Neural-network predictions (not simulated directly)

At the ML-r2SCAN+rVV10 level, Ba0.43Nb0.4La0.12Si0.05Ox glass (remark: a learned potential made the glass) shows a density (d) of 5.04 g/cm³. At the ML-r2SCAN+rVV10 level, amorphous Sn82Ga10S5W3 oxide (remark: a learned potential made the glass) shows a density (d) of 6.28 g/cm³. According to ML-r2SCAN+rVV10, Ga–Ge–Si–Te glass (36 at.% Ga, 9 at.% Ge, 26 at.% Si and 29 at.% Te) (remark: a learned potential made the glass) has a density (d) of 4.89 g/cm³. At the ML-r2SCAN+rVV10 level, Si0.43Zn0.43B0.14Ox glass (remark: a learned potential made the glass) shows a density (d) of 3.38 g/cm³.